A fitted model's guesses for possibly hypothetical materials.

Task: estimate the ML-r²SCAN+rVV10 result for amorphous Sn71In16Ga10Zr3 oxide (remark: a learned potential made the glass).
Answer: cation coordination number (mean) 5.78

Task: estimate the ML-r²SCAN+rVV10 result for Si-Mg-O-N glass (cation ratio Si:Mg = 89:11, N/(N+O) = 0.56) (remark: a learned potential made the glass).
Answer: cation coordination number (mean) 4.07